Crystal, Symmetry, Method, Result
SrScAgTe3 (strontium scandium silver telluride), "C2/m, no. 12", ML-r2SCAN meta-GGA, Poisson ratio 0.288
SnVF8 (tin vanadium fluoride), "Pmna, no. 53", ML-r²SCAN+U, elastic constant (C13) 20 GPa